Estimates, from a fitted model

compound | ML-estimated band gap [eV]
SbOsO: 1.1
Sn0.24Ge0.76O2: 4.2
Mg2Si3O8: 7.9
NbCu3Se0.57S3.43 (#215): 2.5
Co0.95Mn0.05O2: 1.0
AgFe(WO4)2: 2.2
Er2B2I2O5: 4.8
LiSi3Ag6F19: 5.1
LaInHg2Te5: 0.9
Al4Ga2CoO10: 4.2
Ge4PdS9: 2.2
Cs19Zn7H19C4N4O19: 3.6
Cd4As1.8P0.2Br3: 1.9
CaFeHf2O6 (#137): 2.5
SbSe6VF6: 1.6
KTbSn0.02Ge0.98S4: 3.1
In0.4Sc1.6CdSe4: 1.5
Ag4CdSi1.6Sn0.4S7: 2.3
Rb0.05K0.95Nb3O8: 3.7
ZnCu2Si0.9Ge0.1Te4: 1.3
MoS0.71Se1.29: 1.7
Zn2FeO4: 1.4
MnTe0.3S0.7: 2.5
Cs2SnCl2Br4: 3.3